Learned estimates of DFT results (not first-principles results).

formula & symmetry & method & energy of the lowest-lying plasmon [eV] \\
\hline
WGaPd & No. 44 & ML-r2SCAN & 18 \\
Y$_{2}$ZnSnC & No. 123 & ML-r2SCAN & 14 \\
WP$_{8}$ & No. 139 & ML-r2SCAN & 21 \\
Y6Fe3CuRuAu5 & P4/nmm & ML-r2SCAN & 12 \\
Ba$_{4}$Ca$_{6}$Hf$_{6}$Zr$_{4}$Pd$_{2}$Rh$_{3}$ & No. 127 & ML-r2SCAN & 10 \\
TaVRu2 & P4/mmm & ML-r2SCAN & 12 \\
YNi4B & P6/mmm & ML-r2SCAN & 12 \\
ZrZn2In2Sn5Pd5 & Pmm2 & ML-r2SCAN & 13 \\
Y$_{2}$SiP & No. 63 & ML-r2SCAN & 16 \\
Al3PtZn2 & P-3m1 & ML-r2SCAN & 16 \\
TmRh3C2 & P6/mmm & ML-r2SCAN & 11 \\
CaIr$_{3}$P$_{2}$ & No. 191 & ML-r2SCAN & 21 \\